# A fitted model's guesses for materials that may not exist

With ML-r2SCAN with HSE06 band edges, we obtain for the point defect K_i in KCu3O2 [R-3m, #166] (remark: further charges may be stable) a (0/+1) level relative to the valence band maximum of 2.21 eV.
Calculations on the point defect O_i in CaGe4O9 [C2, #5] with ML-r2SCAN with HSE06 band edges (remark: further charges may be stable) yield a (0/+1) level relative to the valence band maximum of 2.02 eV.
Calculations on the point defect Pd_K in K2Pd3Se4 [Fddd, #70] with ML-HSE06 (remark: further charges may be stable) yield a (0/+1) level relative to the valence band maximum of 0.11 eV.
With ML-HSE06, we obtain for the point defect O_Se in Ag2CdSiSe3S [Cm, #8] (remark: further charges may be stable) a (0/+1) level relative to the valence band maximum of 0.01 eV.
With ML-DD-RSH-CAM, we obtain for Cl on O's site in C16H6O8Pb2 [C2/m] (remark: further charges may be stable) a (0/+1) level relative to the valence band maximum of 2.73 eV.
With ML-HSE06, we obtain for the point defect Er_Ca in CaAl2O(BO3)2 [R-3c, #167] (remark: further charges may be stable; 4f levels left out) a (0/+1) level relative to the valence band maximum of 5.97 eV.
Calculations on the point defect H_i in ZnO [P63mc, #186] with ML-r2SCAN with HSE06 band edges (remark: further charges may be stable) yield a (0/+1) level relative to the valence band maximum of 2.47 eV.
With ML-r2SCAN with HSE06 band edges, we obtain for Cu on Sc's site in CuSc3O5 [P-6m2] (remark: further charges may be stable) a (0/+1) level relative to the valence band maximum of 0.52 eV.
Calculations on interstitial Tm in Ba2Tm6S13 [I41/amd] with ML-r2SCAN+rVV10 with HSE06 band edges (remark: further charges may be stable; 4f levels left out) yield a (0/+1) level relative to the valence band maximum of 1.79 eV.
With ML-HSE06, we obtain for the point defect Va_N in Sr3Ca2Si2N6 [C2/c, #15] (remark: further charges may be stable) a (0/+1) level relative to the valence band maximum of 2.65 eV.
Calculations on N on As's site in Sr2CaAs2 [Ibam] with ML-r2SCAN+rVV10 with HSE06 band edges (remark: further charges may be stable) yield a (0/+1) level relative to the valence band maximum of 0.15 eV.
Calculations on Br vacancy in YBr3 [Cmcm] with ML-r2SCAN with HSE06 band edges (remark: further charges may be stable) yield a (0/+1) level relative to the valence band maximum of 3.16 eV.
With ML-r2SCAN+rVV10 with HSE06 band edges, we obtain for the point defect H_i in Hg3ZnS4 [Pmn21, #31] (remark: further charges may be stable) a (0/+1) level relative to the valence band maximum of 1.03 eV.
Calculations on the point defect Va_Mn in CaMn2Bi2 [P-3m1, #164] with ML-r2SCAN with HSE06 band edges (remark: further charges may be stable) yield a (0/+1) level relative to the valence band maximum of 0.01 eV.
Calculations on the point defect Al_Mg in Ag2MgSiTe4 [I-42m, #121] with ML-HSE06 (remark: further charges may be stable) yield a (0/+1) level relative to the valence band maximum of 1.34 eV.
Calculations on Sn on Cl's site in Ca2HgO2Cl2 [C2/m] with ML-r2SCAN with HSE06 band edges (remark: further charges may be stable) yield a (0/+1) level relative to the valence band maximum of 2.43 eV.
With ML-HSE06, we obtain for Cr on Ge's site in BeGeN2 [Pna21] (remark: further charges may be stable) a (0/+1) level relative to the valence band maximum of 0.83 eV.
With ML-r2SCAN with HSE06 band edges, we obtain for the point defect Mo_V in RbCu2VS4 [Ama2, #40] (remark: further charges may be stable) a (0/+1) level relative to the valence band maximum of 1.28 eV.
With ML-HSE06, we obtain for the point defect Te_Cd in K4Mg2Cd3Cu3Te10 [P21/c, #14] (remark: further charges may be stable) a (0/+1) level relative to the valence band maximum of 0.24 eV.
Calculations on the point defect F_S in Er2HfS5 [Pnma, #62] with ML-HSE06 (remark: further charges may be stable; 4f levels left out) yield a (0/+1) level relative to the valence band maximum of 2.08 eV.
Calculations on P on Sn's site in ZnSnP2 [I-42d] with ML-r2SCAN+rVV10 with HSE06 band edges (remark: further charges may be stable) yield a (0/+1) level relative to the valence band maximum of 1.28 eV.
Calculations on the point defect Sn_Mg in Cu2MgSiSe2S2 [Fmm2, #42] with ML-DD-RSH-CAM (remark: further charges may be stable) yield a (0/+1) level relative to the valence band maximum of 1.15 eV.
Calculations on the point defect N_O in (H3O)NaSO4 [Pna21, #33] with ML-HSE06 (remark: further charges may be stable) yield a (0/+1) level relative to the valence band maximum of 1.86 eV.
With ML-r2SCAN with HSE06 band edges, we obtain for the point defect Cl_O in beta-TeO3 (remark: further charges may be stable) a (0/+1) level relative to the valence band maximum of 2.92 eV.